Values estimated by a neural network for known or invented materials (not simulated directly):

ML-HSE06 gives Al₂SSe₂ (space group R3̄m) an estimated bandgap energy of 1.70 eV.
ML-HSE06 predicts that Ba6RuN5 (space group Cmcm) has an estimated bandgap energy of 0.53 eV.
ML-HSE06 predicts that BePdV₂N₆ (space group I4₁/amd) has an estimated bandgap energy of 0.00 eV.
ML-G0W0 with spin-orbit coupling gives Cs₂MnPo₂ (space group Ibam) an estimated bandgap energy of 2.63 eV.
ML-HSE06 gives Ra₂Ti₃S₈ (space group C2/m) an estimated bandgap energy of 1.56 eV.
ML-HSE06 gives HfTiCN₄ (space group P4₁22) an estimated bandgap energy of 2.16 eV.
ML-HSE06 predicts that CsMnPuSe3 (space group Cmcm) has an estimated bandgap energy of 1.74 eV.
ML-DD-r2SCANH with spin-orbit coupling predicts that RbZnBr3 (space group P63/mmc) has an estimated bandgap energy of 5.70 eV.
ML-HSE06 gives CaYAuTe₂Se (space group Cmcm) an estimated bandgap energy of 1.29 eV.
ML-HSE06 predicts that Be₈Zn₅Se₁₃ (space group P4₂/mnm) has an estimated bandgap energy of 3.47 eV.
ML-HSE06 gives CsLu₃F₁₀ (space group Pmma) an estimated bandgap energy of 8.80 eV.
ML-HSE06 gives Cd7Te2I2Cl6 (space group P21/c) an estimated bandgap energy of 2.37 eV.
ML-HSE06 gives Ba₂La₂MgMnC₂O₁₂ (space group R3̄) an estimated bandgap energy of 4.83 eV.
ML-HSE06 gives Li₂Mo₃S₄ (space group F4̄3m) an estimated bandgap energy of 1.90 eV.
ML-G0W0 with spin-orbit coupling predicts that RbYF4 (space group I41/a) has an estimated bandgap energy of 11.16 eV.
ML-HSE06 gives GdCuSn (space group P6₃/mmc) an estimated bandgap energy of 0.00 eV.
ML-HSE06 gives Ba₃Ta₅O₁₅ (space group I4/m) an estimated bandgap energy of 0.00 eV.
ML-HSE06 predicts that Ag₂SbTe₄N (space group P4mm) has an estimated bandgap energy of 0.00 eV.
ML-HSEsol gives Rb₂₄ZnCa₇I₄₀ (space group I4̄m2) an estimated bandgap energy of 4.27 eV.
ML-HSE06+D3 predicts that Sc₁₂BiIn₁₁S₃₆ (space group Pm) has an estimated bandgap energy of 2.33 eV.
ML-GW (G₀W₀@r2SCAN) gives SrMgSi2O6 (space group C2/c) an estimated bandgap energy of 8.21 eV.
ML-HSE06+D3 predicts that KGd₂Cl₄ (space group C2/m) has an estimated bandgap energy of 0.86 eV.
ML-HSE06 gives Sc₄CoCr₃O₁₂ (space group P1̄) an estimated bandgap energy of 3.49 eV.
ML-GW (G₀W₀@HSE06) gives Sr₂MgTeO₆ (space group Fmm2) an estimated bandgap energy of 5.87 eV.
ML-HSE06 predicts that Sn2P2Se5 (space group P63/m) has an estimated bandgap energy of 0.97 eV.
ML-HSE06 predicts that LaMg₄Ni₂ (space group I4/mmm) has an estimated bandgap energy of 0.00 eV.
ML-HSE06 predicts that C6H18N2O6S2Zn (space group C2/c) has an estimated bandgap energy of 6.43 eV.
ML-HSE06 predicts that Ta3RhAl2C (space group Fd-3m) has an estimated bandgap energy of 0.00 eV.
ML-HSE06 gives ZnPTeO₅F (space group P2₁) an estimated bandgap energy of 5.43 eV.
ML-HSE06+D3 gives ZrInAu2S4 (space group Cmcm) an estimated bandgap energy of 0.00 eV.
ML-HSE06 gives Rb₆Pu₅Ag₄Br₃₀ (space group Cmcm) an estimated bandgap energy of 0.67 eV.
ML-HSE06 gives VMo₄O₁₂ (space group P1) an estimated bandgap energy of 0.75 eV.